Estimates for ideal, clean interfaces

When a molybdenum diselenide (0001) [P63/mmc]/tricalcium tungstate (010) [P21/c] junction is calculated with estimated r2SCAN+rVV10, the work per unit area to separate the interface into two free surfaces is 0.4 J m-2. We ran estimated r2SCAN+rVV10 on a dititanium oxide (01-11) [P-3m1]/tantalum diarsenide (20-1) [C2/m] junction and found that its work per unit area to separate the interface into two free surfaces is 3.1 J m-2.